To the reader: each result here is what a machine-learned model estimates the named functional would give, not a calculation or measurement. Some random noise has been added.

At the estimated DFT-HSE06 level, the trapping energy (energy released when the neutral cluster binds one more neutral interstitial) for a single Co interstitial trapped by the vacancy-centred TeV cluster in diamond-cubic Ge (Fd-3m) is about 3.2 eV.
In the estimated DFT-HSE06 description of the Ru interstitial attached to a complex of one vacancy and three Be on adjoining lattice sites in diamond-cubic Ge (Fd-3m) (remark: all defects neutral), the incremental interstitial binding energy is 2.1 eV.
The value we adopt for the estimated DFT-HSE06 interstitial trapping energy of the C_i defect added to a monovacancy with one Bi substituted in its first shell in diamond-cubic Ge (Fd-3m) (remark: all defects neutral) is 3.78 eV.
The pair binding energy (energy cost of separating the pair) for neutral defects for the Au<sub>i</sub>–Ca<sub>Si</sub> complex in zincblende Si<sub>0.5</sub>Ge<sub>0.5</sub> (F-43m, ordered alloy phase), according to estimated DFT-HSE06, is about 2.6 eV.
For reference, the estimated DFT-HSE06 interstitial-to-cluster binding energy for the defect in diamond cubic silicon made by adding one Hf atom in an interstitial position to a cluster of one Mg substituted next to a vacancy (remark: all defects neutral) is 3.1 eV.
For the complex binding energy (energy cost of separating the pair) for neutral pair from neutral constituents for the Ba_Ge–O_Ge pair in α-germanium, the estimated DFT-HSE06 value is 2.96 eV.
The E_b (energy released on pairing) for neutral pair from neutral constituents for a pair made of substitutional As and substitutional Sn (AsGe–SnGe) in germanium, according to estimated DFT-HSE06, is 0.13 eV.
The estimated DFT-HSE06 attachment energy (one extra neutral interstitial joining a neutral cluster, positive if bound) for a complex of one vacancy and two Ge on adjoining lattice sites in diamond cubic Si (Fd-3m) after capturing N at an interstitial site is about 3.9 eV.
Note that the estimated DFT-HSE06 total binding energy (fully separated minus clustered, neutral charge states throughout) for a complex of one vacancy and one Sn and two Sb on adjoining lattice sites in diamond-cubic Ge (Fd-3m) is 3.5 eV.
When Cr on Ge's site next to interstitial C in zinc-blende SiGe (F-43m, an ordered alloy) is treated with estimated DFT-HSE06, the binding energy of the complex (energy released on pairing) for neutral pair from neutral constituents is 2.41 eV.
In the case of an Al–Cl defect pair (Alᵢ–Clᵢ) in diamond cubic silicon, the complex binding energy (neutral pair from neutral constituents, energy cost of separating the pair) from estimated DFT-HSE06 is 1.0 eV.
The predicted association energy (energy released on pairing) for neutral pair from neutral constituents for the oxygen–fluorine complex (O_Ge–Fᵢ) in zinc blende Si₀.₅Ge₀.₅ (ordered alloy), using estimated DFT-HSE06, is about 2.43 eV.
The binding energy for neutral pair from neutral constituents (positive means attraction) for a Br<sub>Ge</sub>-Nb<sub>i</sub> pair in diamond-cubic germanium, according to estimated DFT-HSE06, is 2.50 eV.
[estimated DFT-HSE06] The interstitial detachment energy (cost of moving the added interstitial far from the cluster, all species neutral) for Co at an interstitial site trapped by a cluster of two N substituted next to a vacancy in diamond-cubic germanium (Fd-3m) is about 2.4 eV.
Property: binding energy (positive if they attract) (between neutral defects); system: Pt substituting for Ge paired with Sr substituting for Si (PtGe–SrSi) in zinc-blende Si0.5Ge0.5 (No. 216, ordered alloy structure); estimated DFT-HSE06 value: 1.3 eV.
For H on Si's site next to interstitial Zr in zinc-blende SiGe (F-43m, an ordered alloy), the binding energy (positive if they attract) (between neutral defects) at the estimated DFT-HSE06 level of theory is 2.8 eV.
The estimated DFT-HSE06 number for the complex binding energy for neutral defects (> 0 is attractive) of the (Ba_Ge + V_Ge) complex in zincblende SiGe (F-43m, an ordered alloy) is 3.2 eV.
Going by estimated DFT-HSE06, the binding energy of the complex for neutral pair from neutral constituents (> 0 is attractive) for the Feᵢ–Nb_Ge center in zinc-blende Si₀.₅Ge₀.₅ (ordered mixed crystal) should be 1.72 eV.
